Surrogate-model predictions

## cubic Pd<sub>3</sub>Sn(110)/rutile-type RuO<sub>2</sub>(100) interface
surrogate r2SCAN+rVV10 results
ideal work of separation (W<sub>sep</sub>): 1.82 J/m^2

## NaCl-type GdSb(100)/inverse perovskite K<sub>3</sub>AuO(110) interface
surrogate r2SCAN+rVV10 results
remark: this method failed a lab check: work of separation
ideal work of separation (W<sub>sep</sub>): 1.01 J/m^2

## cubic CsPbCl<sub>3</sub>(100)/rhombohedral NaInSe<sub>2</sub>(10-14) interface
surrogate r2SCAN+rVV10 results
ideal work of separation (W<sub>sep</sub>): 0.46 J/m^2

## hexagonal ZrB<sub>2</sub>(0001)/orthorhombic Cu<sub>3</sub>Sn(100) interface
surrogate r2SCAN+rVV10 results
ideal work of separation (W<sub>sep</sub>): 3.55 J/m^2

## P63mc InN(10-10) on Immm Sr2PdO3(001)
surrogate r2SCAN+rVV10 results
ideal work of separation (W<sub>sep</sub>): 1.19 J/m^2

## B3 AlSb(110)/trigonal CuScS<sub>2</sub>(11-20) interface
surrogate r2SCAN+rVV10 results
ideal work of separation (W<sub>sep</sub>): 0.63 J/m^2

## B2 ThTe(100)/L12-ordered CuAu<sub>3</sub>(100) interface
surrogate r2SCAN+rVV10 results
ideal work of separation (W<sub>sep</sub>): 3.78 J/m^2

## trigonal MgBe<sub>2</sub>N<sub>2</sub>(0001)/hexagonal ZnO(11-20) interface
surrogate r2SCAN+rVV10 results
ideal work of separation (W<sub>sep</sub>): 1.72 J/m^2

## cubic PdCu<sub>3</sub>(110)/trigonal Er<sub>2</sub>O<sub>2</sub>Se(01-11) interface
surrogate r2SCAN+rVV10 results
remark: this method failed a lab check: work of separation
ideal work of separation (W<sub>sep</sub>): 1.37 J/m^2

## P63/mmc MoTe2(0001) on Cmcm CaSO4(001)
surrogate r2SCAN+rVV10 results
ideal work of separation (W<sub>sep</sub>): 0.25 J/m^2

## P-43m Cu3VSe4(110) on P-6m2 GaSe(0001)
surrogate r2SCAN+rVV10 results
ideal work of separation (W<sub>sep</sub>): 0.35 J/m^2

## hexagonal Pt<sub>2</sub>Ge(10-11)/orthorhombic Ag<sub>2</sub>GeS<sub>3</sub>(110) interface
surrogate r2SCAN+rVV10 results
remark: this method failed a lab check: work of separation
ideal work of separation (W<sub>sep</sub>): 1.57 J/m^2